ML estimates for known or invented materials (not simulated directly).

- Cr(110)/NiSi(111): ML-r2SCAN+rVV10 (remark: this method failed a lab check) work of separation 3.93 J/m²
- Be(0001)/Mo2N(001): ML-r2SCAN+rVV10 (remark: this method failed a lab check) work of separation 3.22 J/m²